1. ordered K$_{0.5}$Cs$_{0.5}$LaBr$_{4}$ (space group P2/m): ML-r2SCAN+rVV10 E$_{f}$ -2.16 eV per atom
2. Ba2Pt2Al (space group C2/c), Al and Pt on each other's sites, charge: 0: ML-r2SCAN total energy change on exchanging the positions of two nearby atoms 1.47 eV
3. interface of In$_{x}$Ga$_{1-x}$As (x = 0.375) with In$_{x}$Ga$_{1-x}$As (x = 0.3125) grown on In$_{0.375}$Al$_{0.625}$As(001): ML-HSE06+SOC (remark: this method failed a lab check) VBO (In$_{0.375}$Ga$_{0.625}$As relative to In$_{0.3125}$Ga$_{0.6875}$As) -0.01 eV
4. ordered BiTe$_{0.875}$Se$_{0.125}$Pd (space group P2$_{1}$3): ML-PBEsol+SOC room-temperature resistivity 67 μΩ·cm
5. Ba$_{2}$CaB$_{2}$Se$_{6}$ (space group Cmc2$_{1}$): ML-r2SCAN (remark: without LO-TO splitting) ω$_{max}$(Γ) 749 cm-1
6. BaLaCuCoO$_{5}$ (space group C2/c): ML-r2SCAN+U+rVV10 and HSE06 ε$_{∞}$ 4.99
7. Ni(BF$_{4}$)$_{2}$ (space group R32): ML-r2SCAN+U hole eff. mass 23.5 m₀
8. cubic CaSe(100)/rhombohedral Bi$_{2}$Te$_{2}$S(0001): ML-r2SCAN+rVV10 (remark: this method failed a lab check) work per unit area to separate the interface into two free surfaces 0.32 J m-2
9. Se$_{2}$Sr (space group P2$_{1}$): ML-r2SCAN+rVV10 (remark: without LO-TO splitting) ω$_{max}$(Γ) 238 cm-1
10. interface of SrSnO$_{3}$ with Ba$_{x}$Ca$_{1-x}$ZrO$_{3}$ (x = 0.5) grown on NdScO$_{3}$(001): an ML model of a dielectric-dependent hybrid+SOC (remark: this method failed a lab check) CBO (Ba$_{0.5}$Ca$_{0.5}$ZrO$_{3}$ relative to SrSnO$_{3}$) 1.37 eV
11. Cs$_{20}$BiPb$_{3}$Se$_{16}$F$_{8}$ (space group Amm2): ML-r2SCAN r2SCAN electronic dielectric constant 3.74
12. BaMnTa$_{2}$O$_{8}$ (space group P$\bar{3}$): ML-r2SCAN+U shear elastic modulus 45.5 GPa
13. cubic Yb(110) contact to tetragonal InGaSb$_{2}$(100) [zincblende (110)]: ML-r2SCAN+rVV10 with HSE06 band edges (remark: this method failed a lab check) barrier height Φ$_{Bn}$ -0.07 eV
14. crystalline W$_{3}$Al/a-HfSiO$_{4}$ gate stack, interfacial oxygen 2 nm⁻²: ML-r2SCAN (remark: a learned potential made the glass; this method failed a lab check) gate electrode EWF 4.40 eV
15. CdBeTe$_{2}$ (space group Pmc2$_{1}$), at 300 K: ML-r2SCAN+rVV10 phonon thermal conductivity of the isotopically pure crystal 7.0 W/(m K)
16. CdGeB$_{2}$S$_{6}$ (space group P1): ML-r2SCAN hole eff. mass 1.58 m₀